| formula | method | remark | φ_Bn [eV] |
|---|---|---|---|
| Ru(11-20)/monolayer PdSe2 | ML-r²SCAN+rVV10 with HSE06 band edges | this method failed a lab check | 1.23 |
| AuAl2(111)/monolayer SnO | ML-r²SCAN+rVV10 with HSE06 band edges | this method failed a lab check | 1.62 |
| MoSi2(110)/monolayer MoSSe (Se side down) | ML-r²SCAN+rVV10 with HSE06 band edges | this method failed a lab check | 0.65 |
| monolayer MoTe2 on In(101) | ML-r²SCAN+rVV10 with HSE06 band edges | this method failed a lab check | 0.36 |